Estimates, from a fitted model

For each compound: ML-estimated refractive index; ML-estimated heat of formation [eV/atom]
ScBaSi4P7: 3.41 -0.66
Co3Ta4Li3C12O22: 1.88 -1.60
SeF6: 1.33 -1.62
AlNaC2N2: 1.69 -0.36
BaBr2K12O6: 1.67 -1.59
InYS3: 2.51 -1.54
Na3GaO3: 1.62 -1.96
CdY2H6Cl2: 2.08 -0.94
Al3NaF10: 1.35 -3.80
Ca3P2: 2.71 -1.28
CaCe2S2O14H12: 1.60 -1.78
Eu0.69Ba0.31O: 2.06 -3.11
SCl4: 1.93 -0.30
AgGaCl4: 1.68 -1.16
H5PO4Se: 1.62 -1.22
Zr0.8Y0.2O1.893: 2.13 -3.82